Estimated by a model fitted to DFT

crystal & space group & case & theory & migration barrier [eV] \\
\hline
cuprite Cu$_{2}$O & - & migration of the manganese interstitial, triply positive & ML-estimated DFT-r2SCAN & 0.62 \\
zinc-blende ZnTe & - & tellurium-vacancy-assisted migration of tellurium-site arsenic, net charge 0 & ML-estimated DFT-r2SCAN & 1.73 \\
polar orthorhombic HfO$_{2}$ & - & migration of the selenium interstitial, doubly negative & ML-predicted DFT-HSE06 & 1.14 \\
wurtzite AlN & - & migration of the cobalt interstitial, doubly positive & surrogate DFT-HSE06 & 1.62 \\
MoS2 & P63/mmc & Ta migration by the interstitial mechanism, bulk 2H, charge +2 & estimated DFT-r2SCAN & 1.62 \\
θ-Al$_{2}$O$_{3}$ & - & migration of the silver interstitial, doubly positive & ML-predicted DFT-r2SCAN & 0.5 \\
tetragonal ZrO$_{2}$ & - & migration of the silver interstitial, doubly positive & ML-predicted DFT-r2SCAN & 1.96 \\
3C-SiC & - & silicon-vacancy-assisted migration of silicon-site sulfur, singly negative & surrogate DFT-r2SCAN & 4.5 \\
zinc-blende InP & - & migration of the rhenium interstitial, net charge 0 & surrogate DFT-r2SCAN & 1.04 \\
LaAlO3 & R-3c & Pd migration by the interstitial mechanism, rhombohedral, charge +2 & estimated DFT-r2SCAN & 2.19 \\
bixbyite Y$_{2}$O$_{3}$ & - & migration of the phosphorus interstitial, singly positive & ML-predicted DFT-HSE06 & 1.47 \\
BN & P63/mmc & Ru migration by the interstitial mechanism, hexagonal, charge +3 & ML-predicted DFT-HSE06 & 1.09 \\
ZnS & F-43m & Be migration by the vacancy mechanism, zinc-blende, on Zn's site, paired with a vacancy of Zn, charge -2 & surrogate DFT-r2SCAN & 1.54 \\
C54 TiSi$_{2}$ & - & silicon-vacancy-assisted migration of silicon-site tungsten & ML-predicted DFT-r2SCAN & 1.87 \\
orthorhombic YF$_{3}$ & - & migration of the boron interstitial, singly negative & ML-estimated DFT-HSE06 & 1.14 \\
SnO2 & P42/mnm & Mo migration by the interstitial mechanism, rutile, charge +2 & ML-predicted DFT-r2SCAN & 1.22 \\
rock-salt TiN & - & nitrogen-vacancy-assisted migration of nitrogen-site nickel & ML-estimated DFT-r2SCAN & 3.54 \\
CdTe & F-43m & Zr migration by the vacancy mechanism, zinc-blende, on Cd's site, paired with a vacancy of Cd, charge -2 & ML-estimated DFT-r2SCAN & 1.35 \\
wurtzite ZnO & - & zinc-vacancy-assisted migration of zinc-site niobium, singly positive & surrogate DFT-HSE06 & 1.87 \\
GaSb & F-43m & Au migration by the interstitial mechanism, zinc-blende, charge +1 & ML-estimated DFT-HSE06 & 0.31 \\
zinc-blende ZnSe & - & migration of the cobalt interstitial, singly negative & ML-estimated DFT-r2SCAN & 0.64 \\
bixbyite Sc$_{2}$O$_{3}$ & - & oxygen-vacancy-assisted migration of oxygen-site chlorine, triply positive & ML-estimated DFT-HSE06 & 1.82 \\
zircon-type ZrSiO$_{4}$ & - & migration of the tantalum interstitial, net charge +5 & ML-DFT-r2SCAN & 1.06 \\
orthorhombic Si$_{2}$N$_{2}$O & - & migration of the aluminum interstitial, net charge 0 & surrogate DFT-r2SCAN & 1.16 \\
bixbyite In$_{2}$O$_{3}$ & - & migration of the tantalum interstitial, singly positive & estimated DFT-r2SCAN & 1.82 \\
zinc-blende GaAs & - & migration of the carbon interstitial, singly negative & estimated DFT-r2SCAN & 0.91 \\
bcc Ta & - & tantalum-vacancy-assisted migration of tantalum-site indium & ML-predicted DFT-r2SCAN & 0.95 \\
NiSi & Pnma & O migration by the vacancy mechanism, orthorhombic, on Si's site, paired with a vacancy of Si & estimated DFT-r2SCAN & 2.08 \\
CaF2 & Fm-3m & Zr migration by the interstitial mechanism, fluorite-type, charge +4 & ML-predicted DFT-HSE06 & 2.88 \\
Si & Fd-3m & Cu migration by the interstitial mechanism, diamond-cubic, charge +2 & surrogate DFT-r2SCAN & 0.27 \\
rock-salt TiC & - & carbon-vacancy-assisted migration of carbon-site niobium & estimated DFT-r2SCAN & 4.77 \\
anatase TiO$_{2}$ & - & migration of the vanadium interstitial, doubly positive & ML-predicted DFT-r2SCAN & 1.19 \\